Estimates for ideal, clean interfaces

With surrogate r2SCAN+rVV10, we obtain for the Ar(111)/cubic GaN(111)A interface a work of separation (WoS) of 0.22 J/m^2. Calculations on a Fe(110) coating on CrB-structured NbB(111) with surrogate r2SCAN+rVV10 (remark: this method has passed no lab check, and failed one on pairs that react) yield an interfacial cleavage energy of 4.55 J/m^2. With surrogate r2SCAN+rVV10, we obtain for the Al(110)/PbI2(0001) [4H polytype] interface (remark: this method failed a lab check: work of separation) a work of separation (WoS) of 0.29 J/m^2. With surrogate r2SCAN+rVV10, we obtain for the La2Si2O7(001)/TaBO4(110) interface a work of separation (WoS) of 1.46 J/m^2. With surrogate r2SCAN+rVV10, we obtain for the Bi2OS2(001)/tetragonal PbTiO3(100) interface a work of separation (WoS) of 1.27 J/m^2. With surrogate r2SCAN+rVV10, we obtain for the Cs2PtCl6(111)/CaCd2P2(0001) interface a work of separation (WoS) of 0.5 J/m^2. Calculations on the YGe(001)/MgO(100) interface with surrogate r2SCAN+rVV10 (remark: this method failed a lab check: work of separation) yield a work of separation (WoS) of 0.63 J/m^2. With surrogate r2SCAN+rVV10, we obtain for the FeAl6(100)/body-centered cubic W(110) interface a work of separation (WoS) of 4.24 J/m^2.